Estimates, from a fitted model

# ML-estimated Debye temperature [K]; ML-estimated fusion temperature [K]
NdCuGe₂ (neodymium copper germanide): 322 1295
LiBi2Co2: 179 928
BaTaFeAs2: 235 1709
Fe₂.₉GeTe₁.₈₈Se₀.₁₂: 214 1122
TiFe₂TeO₇: 416 1339
SnCr₃Nb intermetallic: 378 1706
PrZnGe (praseodymium zinc germanide): 317 1625
LaTe₄Sb₁₂: 191 943
La₃Ge₆N₁₁: 481 1721
Sr0.9Cu0.1I2: 138 871
Re₃Mg₇ intermetallic: 329 1372
GdMgNi intermetallic: 244 1093
Ca2Mg2Y(SeO)2: 372 1824
K₁₄NiGe₁₆ (potassium nickel germanide): 207 872
Gd(MnFe₂)₄ intermetallic: 404 1550
SrNiS₂ (strontium nickel sulfide): 333 1490
As4Pd4Sc3: 272 1605
RbMg₃BePd₃F₂₁: 343 830
Hf2O: 370 2747
Nd₄TiGe₃O₁₄: 450 1767
cubic Si₂(CO₃)₃ (I2₁3, no. 199): 375 661
CeNi₄O (cerium nickel oxide): 353 1689
BiPdO: 209 1187
HfTlCu intermetallic: 260 1408
ScCGe₄B₁₈: 835 1931
BiF₂ (bismuth fluoride): 220 855
NiIr₃ intermetallic: 383 2077
Sb₁₃Ge₀.₆Si₁.₄: 197 678
CeCu4Sb12 (Im-3): 234 964
ZnNi2As2: 282 1137
SeI₄: 103 382
Fe₀.₉₂Co₀.₀₈Se₀.₉₆₃ (iron cobalt selenide): 218 1178